Machine-learning estimates, not calculations

Task: estimate the surrogate r2SCAN+rVV10 result for ThP(100)/YP(100).
Answer: separation work 2.05 J/m2

Q: What does surrogate r2SCAN+rVV10 give for Ni<sub>2</sub>Ge(101)/LuPd(110)?
A: The separation work is 3.02 J/m2.

Task: estimate the surrogate r2SCAN+rVV10 result for TiO(201)/LaYO<sub>3</sub>(001) (remark: this method failed a lab check: work of separation).
Answer: separation work 1.78 J/m2

Task: estimate the surrogate r2SCAN+rVV10 result for Pm-3m HfRu(110) on P-62m Pd2Ge(10-10).
Answer: separation work 3.71 J/m2

Q: What does surrogate r2SCAN+rVV10 give for LuPd(110)/Li(111)?
A: The separation work is 1.49 J/m2.

Task: estimate the surrogate r2SCAN+rVV10 result for P63/mmc GaSe(0001) on F-43m GaN(111)A.
Answer: separation work 0.19 J/m2

Q: What does surrogate r2SCAN+rVV10 give for Na(110)/InP(110) (remark: this method failed a lab check: work of separation)?
A: The separation work is 1.14 J/m2.

Q: What does surrogate r2SCAN+rVV10 give for BaAg<sub>2</sub>(121)/LaZn(110)?
A: The separation work is 1.32 J/m2.